Neural-network predictions for possibly hypothetical materials (not simulated directly):

With ML-r2SCAN, we obtain for Mg3CdO4 (Cmmm) an optical permittivity ε_opt of 3.5.
Calculations on C18H33N3O5 (#1) with ML-HSE06 yield an optical permittivity ε_opt of 2.3.
Calculations on Ra2InO3Br (#129) with ML-HSE06, on the structure from r²SCAN yield an optical permittivity ε_opt of 3.8.
Calculations on Ba3Ge2Si2Te (#11) with ML-r2SCAN yield a r2SCAN-calculated ε_inf of 8.
With ML-r2SCAN, we obtain for Rb2NbI6 (C2/m) a r2SCAN-calculated ε_inf of 4.8.
Calculations on Ba5Te4O (#71) with ML-HSE06 yield an optical permittivity ε_opt of 5.1.
With ML-r2SCAN, we obtain for Tl2AgGa3Si3O12 (#173) a r2SCAN-calculated ε_inf of 3.1.
With ML-r2SCAN, we obtain for Mg8(NH2)8ClF7 (#1) an optical permittivity ε_opt of 2.3.
Calculations on Cs2PtI4 (#123) with ML-HSE06 yield an optical permittivity ε_opt of 3.3.
Calculations on Sr2Si15Sn3As4Pd (#62) with ML-r2SCAN yield an optical permittivity ε_opt of 14.
Calculations on Ba2SiTe4 (#82) with ML-r2SCAN yield a r2SCAN-calculated ε_inf of 6.7.
Calculations on CuInSnSiN4 (P21/c) with ML-r2SCAN yield an optical permittivity ε_opt of 7.0.